Surrogate-model predictions

We ran ML-HSE on a substitutional fluorine impurity at the oxygen site adjacent to a substitutional magnesium impurity at the beryllium site (F_{O}–Mg_{Be}) in bromellite (beryllium oxide) and found that its binding energy (positive if they attract) (F_O(-3) + Mg_Be(0) → F_O–Mg_Be(-3)) is 1.72 eV.